# Properties predicted by machine learning for known or invented materials

At the ML model of the study of a defect (r²SCAN+rVV10, against HSE06's band edges, with one trapped carrier's self-interaction removed) level, Cu replacing Hg (Cu$_\text{Hg}$) in HgSe (P3$_2$21, No. 154) (remark: further charges may be stable) shows a defect's formation energy in mid-gap, under the growth that favours it of 0.44 eV.

At the ML-r²SCAN with HSE06 band edges level, Sb replacing Sr (Sb$_\text{Sr}$) in GeO$_6$SrTe (P312, No. 149) (defect formation energy minimized over growth conditions) (remark: further charges may be stable) shows a formation energy with Fermi level in mid gap of 2.40 eV.

According to ML-r²SCAN+rVV10 with HSE06 band edges, a native S interstitial (S$_\text{i}$) in AuGaS$_2$ (P3m1, No. 156) (defect formation energy minimized over growth conditions) (remark: further charges may be stable) has a formation energy with Fermi level in mid gap of 1.50 eV.

According to ML-r²SCAN+rVV10 with HSE06 band edges, Al replacing Ge (Al$_\text{Ge}$) in Ag$_2$CdGeSe$_4$ (I$\bar{4}$2m, No. 121) (defect formation energy minimized over growth conditions) (remark: further charges may be stable) has a formation energy with Fermi level in mid gap of 0.42 eV.

According to ML-r²SCAN with HSE06 band edges, As replacing F (As$_\text{F}$) in F$_2$HK (I4/mcm, No. 140) (defect formation energy minimized over growth conditions) (remark: further charges may be stable) has a formation energy with Fermi level in mid gap of 3.74 eV.

According to ML-r²SCAN with HSE06 band edges, a Se vacancy (V$_\text{Se}$) in OSe$_7$Zn$_8$ (F$\bar{4}$3m, No. 216) (defect formation energy minimized over growth conditions) (remark: further charges may be stable) has a formation energy with Fermi level in mid gap of 0.96 eV.

At the ML-r²SCAN with HSE06 band edges level, interstitial Ga in Ba2AgGaO4 (P4/mmm) (in the growth that favours it most) (remark: further charges may be stable) shows a formation energy with Fermi level in mid gap of 3.71 eV.

According to ML-r²SCAN+rVV10 with HSE06 band edges, Al replacing Mg (Al$_\text{Mg}$) in AgInMg$_2$S$_4$ (Cm, No. 8) (defect formation energy minimized over growth conditions) (remark: further charges may be stable) has a formation energy with Fermi level in mid gap of 0.18 eV.

According to ML-r²SCAN+rVV10 with HSE06 band edges, In replacing Cd (In$_\text{Cd}$) in Ag$_2$CdSe$_2$SiTe$_2$ (C2, No. 5) (defect formation energy minimized over growth conditions) (remark: further charges may be stable) has a formation energy with Fermi level in mid gap of 0.48 eV.

At the ML-r²SCAN with HSE06 band edges level, a native Sb interstitial (Sb$_\text{i}$) in LiS$_2$Sb (C2/c, No. 15) (defect formation energy minimized over growth conditions) (remark: further charges may be stable) shows a formation energy with Fermi level in mid gap of 2.16 eV.

At the ML model of the study of a defect (r²SCAN, against HSE06's band edges) level, Fe replacing Ge (Fe$_\text{Ge}$) in Ag$_6$GeO$_8$S (I4$_1$/amd, No. 141) (remark: further charges may be stable) shows a defect's formation energy in mid-gap, under the growth that favours it of 1.07 eV.

According to ML-r²SCAN with HSE06 band edges, Sm replacing Na (Sm$_\text{Na}$) in HfNa$_2$O$_7$Si$_2$ (P$\bar{1}$, No. 2) (defect formation energy minimized over growth conditions) (remark: further charges may be stable) has a formation energy with Fermi level in mid gap of -0.58 eV.

At the ML-r²SCAN+rVV10 with HSE06 band edges level, a native Mn interstitial (Mn$_\text{i}$) in MnSeTe$_4$Zn$_4$ (I$\bar{4}$, No. 82) (defect formation energy minimized over growth conditions) (remark: further charges may be stable) shows a formation energy with Fermi level in mid gap of 1.77 eV.

According to ML-r²SCAN with HSE06 band edges, Ru replacing Ta (Ru$_\text{Ta}$) in O$_6$RhSr$_2$Ta (I4/m, No. 87) (defect formation energy minimized over growth conditions) (remark: further charges may be stable) has a formation energy with Fermi level in mid gap of -0.06 eV.

At the ML-r²SCAN+rVV10 with HSE06 band edges level, Cr replacing Sn (Cr$_\text{Sn}$) in Au$_2$BaS$_4$Sn (C222$_1$, No. 20) (defect formation energy minimized over growth conditions) (remark: further charges may be stable) shows a formation energy with Fermi level in mid gap of 1.25 eV.

According to ML-r²SCAN+rVV10 with HSE06 band edges, the point defect Sb_Te in BeHgTe₂ (I4̄2d, No. 122) (under the most favorable growth conditions for the defect) (remark: further charges may be stable) has a formation energy with Fermi level in mid gap of 0.43 eV.